This document contains no calculations or measurements, only machine-learned estimates of what each named method would give. Some random noise has been added.

The ML-predicted DFT-r2SCAN number for the relaxed work of adhesion of YSi(010) (CrB structure) coated with Sr(001), with 9.8e14 S atoms per square centimetre at the boundary (remark: not checked against measurements) is 0.2 J m⁻².
ML-predicted DFT-r2SCAN | ZrC(001) (rock salt structure) covered first with a sheet density of 1.4e15 B atoms per cm² and then with Cu(111) (remark: not checked against measurements) | relaxed separation work (lower of the values for leaving the impurity on the film or on the substrate) | 3.0 J m⁻²
The predicted relaxed separation work for the Mo(110)/Ni₂Si(100) (Co2Si structure) junction incorporating 11.6 atoms of S per square nanometre (remark: not checked against measurements), using ML-predicted DFT-r2SCAN, is 0.95 J m⁻².
Q: What is the ML-predicted r2SCAN+rVV10 relaxed separation work for the interface between TiN(001) and Si-terminated V₃Si(111) (A15 structure) containing 7.9e14 atoms/cm² of Mn (remark: this method has passed no lab check, and failed one on pairs that react)? A: 3.15 J m⁻².
The ML-predicted r2SCAN+rVV10 functional places the relaxed work of separation for Pb(111) on Zr-terminated Zr₂SnC(0001) (211 MAX structure) with 5.8 atoms/nm² of Zr between them (remark: this method has passed no lab check, and failed one on pairs that react) at about 2.6 J m⁻².
For Os(0001) on ZrO2-terminated BaZrO₃(001) (cubic perovskite structure) with N at a coverage of 0.76 ML where the two meet (remark: not checked against measurements), we find the ML-predicted DFT-r2SCAN relaxed adhesion energy (work per area to split the interface, minimized over which surface keeps the impurity) to be 0.2 J m⁻².
The ML-predicted r2SCAN+rVV10 work of separation after relaxation for a layer of Au(111) on a substrate of Ta₂Si(112) (CuAl2 structure) with 0.58 ML of H sandwiched between them (remark: this method has passed no lab check, and failed one on pairs that react) is 2.0 J m⁻².
The table lists the ML-predicted r2SCAN+rVV10 interfacial work of separation for Ag(001) on TiSi₂(111) (C49 structure) with S at 1/4 monolayer coverage between them (remark: this method has passed no lab check, and failed one on pairs that react) as 1.3 J m⁻².
As for the Ru(0001)-on-SrO(110) (rock salt structure) interface carrying a sheet density of 9.8e14 B atoms per cm² (remark: not checked against measurements), the relaxed separation energy per unit area with ML-predicted DFT-r2SCAN comes out at 3.1 J m⁻².
The ML-predicted r2SCAN+rVV10 functional places the relaxed work of adhesion for a film of Ta(110) on MgAl₂O₄(001) (spinel structure) with O at a dose of 3.1e14 cm^-2 at the interface (remark: this method failed a lab check: a work of adhesion's change between two substrates) at 0.7 J m⁻².
ML-predicted r2SCAN+rVV10 | the Rh(111)/SiO₂(111) (α-cristobalite structure) junction incorporating 0.82 ML of H (remark: this method failed a lab check: a work of adhesion's change between two substrates) | relaxed work of separation | about 0.4 J m⁻²
Checked the ML-predicted r2SCAN+rVV10 relaxed work of separation (cost per unit area of detaching the film, with the impurity on the more favourable face) for the La(001)-on-La₂O₃(0001) (A-type sesquioxide structure) interface carrying 0.60 ML of Mg (remark: this method failed a lab check: a work of adhesion's change between two substrates) and got about 1.04 J m⁻².
This section concerns an interface holding 10.6 atoms of Ti per square nanometre between Mo(110) and TaN-terminated Ta₂N(101̄1) (ε-Fe2N structure) (remark: this method has passed no lab check, and failed one on pairs that react), whose relaxed work of adhesion in ML-predicted r2SCAN+rVV10 is 4.43 J m⁻².
Using ML-predicted r2SCAN+rVV10, we find that the relaxed separation work for HfO₂(1̄11) (baddeleyite structure) covered first with B at 0.43 monolayer coverage and then with Ru(0001) (remark: this method failed a lab check: a work of adhesion's change between two substrates) is about 2.15 J m⁻².
System: the interface between Bi(0001) and BiOCl(001) (matlockite structure) containing Cl at an areal density of 7.4 nm^-2 (remark: this method failed a lab check: a work of adhesion's change between two substrates); functional: ML-predicted r2SCAN+rVV10; work of separation: 0.34 J m⁻².
This section concerns Nb(110) deposited over a sheet density of 3.8e14 S atoms per cm² on GaN(101̄0) (wurtzite structure) (remark: this method failed its lab check), whose relaxed work of separation (impurity left on the energetically preferred surface) in ML-predicted r2SCAN+rVV10 is 1.2 J m⁻².
